Estimates from a network trained on simulations for materials that may not exist

Formula; Space group; Functional; Adsorption energy of atomic oxygen at the GGA-RPBE level [eV]
orthorhombic Cu3BiS4(010) surface; Pmn21, No. 31; ML-RPBE; 1.86